These calculated values have been blurred a little, so none is exact

- monoclinic HfO2, In_Hf-Sn_Hf pair: approximate HSE06 binding energy when E_F lies at the conduction band's bottom -0.7 eV
- wurtzite GaN, Mg on the Ga site next to a missing Ga atom: approximate HSE06 (remark: Mg_Ga–v_Ga can rearrange into a lower defect) binding energy associated with Mg_Ga(-1) + v_Ga(-2) → Mg_Ga–v_Ga(-3) -0.36 eV
- 2H-AlN, nearest-neighbour pair of S at a site normally held by N and N at an interstitial site: approximate HSE06 (remark: the host may rearrange around S_N–N_i(-2)) Fermi-level-dependent binding energy at the conduction band's bottom 1.02 eV
- θ-Al2O3, H interstitial next to an extra, interstitial H atom: approximate HSE06 binding energy (positive if they attract) (between neutral defects) 2.96 eV